Estimates, from a fitted model

Columns: ML-estimated enthalpy of formation [eV per atom]; ML-estimated modulus of elasticity [GPa]
AgCuSe$_2$ (silver copper selenide), -0.15, 36.5
lead tetraiodide, -0.32, 14.6
Nb2O, -1.45, 275
H$_2$Cl, -0.34, 7.2
Ga$_6$N (gallium nitride), -0.08, 103
Ce$_2$ZnN$_3$ (cerium zinc nitride), -1.43, 180
intermetallic YbMn$_2$, -0.10, 97
Rb$_3$GaN$_2$ (rubidium gallium nitride), -0.21, 35.5
Sr$_5$Bi$_3$Cl (strontium bismuth chloride), -1.34, 51
Ge2Zn, 0.02, 86
PH4FO4 (Pnma), -1.64, 31.1
CeRhO$_3$ (cerium rhodium oxide), -2.49, 168
lithium pertechnetate, -1.70, 39.5
Cs$_3$TlCl$_6$ (cesium thallium chloride) (P2$_1$/c, No. 14), -1.75, 13.5
antimony(V) bromide, -0.47, 11.8
Hf3S4, -1.72, 138